Estimated by a model fitted to DFT

Task: estimate the ML-predicted HSE06 result for Ca on Hf's site next to Na on Hf's site in polar orthorhombic HfO2.
Answer: complex binding energy for total charge 0 1.11 eV

Q: What does ML-HSE06 give for F replacing an O atom beside Ca in place of one Zr atom in HfZrO4 (Pc) (an ordered alloy)?
A: The binding energy with pair and constituents neutral is 4.46 eV.

Q: What does ML-HSE06 give for a complex of beryllium substituting for gallium and a fluorine interstitial in monoclinic Ga2O3?
A: The association energy for Be_Ga(0) + F_i(0) → Be_Ga–F_i(0) is 0.99 eV.

Q: What does ML-HSE06 give for a F_N substitution paired with interstitial O in wurtzite GaN (P63mc)?
A: The binding energy for E_F pinned at the conduction band's bottom is 3.28 eV.

Q: What does ML-HSE06 give for a complex of gold replacing a silicon atom and yttrium at a silicon site in diamond cubic Si (Fd-3m)?
A: The binding energy (positive if they attract) (Au_Si(0) + Y_Si(0) → Au_Si–Y_Si(0)) is 1.82 eV.

Q: What does ML-HSE06 give for the Cl interstitial as a nearest neighbour of one S atom in place of a host C atom in 4H-SiC?
A: The pair binding energy for a Fermi level at the valence band's top is -1.15 eV.

Task: estimate the surrogate HSE06 result for a nearest-neighbor pair of sodium replacing a silicon atom and substitutional lithium on the silicon sublattice in β-Si3N4.
Answer: energy lowering upon pairing, Li_Si(0) + Na_Si(0) → Li_Si–Na_Si(0) 2.56 eV

Task: estimate the ML-estimated HSE06 result for Al substituting for Si paired with an O_i interstitial in α-quartz SiO2 (P3221).
Answer: fixed-charge binding energy for Al_Si(0) + O_i(0) → Al_Si–O_i(0) 1.67 eV